Surrogate-model predictions

{"compound": "Ta5Si3(101)/Si2N2O(100) stack", "method": "ML-predicted r2SCAN+rVV10", "remark": "this method failed a lab check: work of separation", "work per unit area to separate the interface into two free surfaces [J m-2]": 3.33}
{"compound": "Au(110)/Ba2ZrS4(001) stack", "method": "ML-predicted r2SCAN+rVV10", "remark": "this method failed a lab check: work of separation", "work per unit area to separate the interface into two free surfaces [J m-2]": 1.06}
{"compound": "CuInS2(110)/TlInSe2(110) stack", "method": "ML-predicted r2SCAN+rVV10", "work per unit area to separate the interface into two free surfaces [J m-2]": 0.92}
{"compound": "P63/mcm Zr5Si3(10-11) on Im-3m Nb(110)", "method": "ML-predicted r2SCAN+rVV10", "work per unit area to separate the interface into two free surfaces [J m-2]": 3.69}
{"compound": "Pb(100)/Nb5N6(10-12) stack", "method": "ML-predicted r2SCAN+rVV10", "work per unit area to separate the interface into two free surfaces [J m-2]": 1.11}
{"compound": "Mo2GaC(10-12)/NiO(100) stack", "method": "ML-predicted r2SCAN+rVV10", "remark": "this method failed a lab check: work of separation", "work per unit area to separate the interface into two free surfaces [J m-2]": 1.8}
{"compound": "YbPd(111)/ScTe(10-10) stack", "method": "ML-predicted r2SCAN+rVV10", "work per unit area to separate the interface into two free surfaces [J m-2]": 1.28}
{"compound": "ThRh3(100)/SrAg5(0001) stack", "method": "ML-predicted r2SCAN+rVV10", "work per unit area to separate the interface into two free surfaces [J m-2]": 3.1}